ML estimates for possibly hypothetical materials

## MoW on a ZrO2 substrate
ML-DFT (r2SCAN) results
remark: a learned potential made the glass
ideal work of separation with unrelaxed surfaces: 2.97 J/m²

## Mn5Co7Ni6 (Pm)
ML-DFT (r2SCAN) results
plasma frequency ω_p: 4.71 eV

## ordered AgInSe0.5S1.5 (C2, monoclinic), Ce dopant on an Ag site
ML-r²SCAN+rVV10 with HSE06 band edges results
remark: further charges may be stable
(+/0) thermodynamic transition level above the valence band edge: 1.30 eV

## K4ZrS4 (P-1)
ML-r²SCAN+rVV10 results
hole effective mass: 7.8 m₀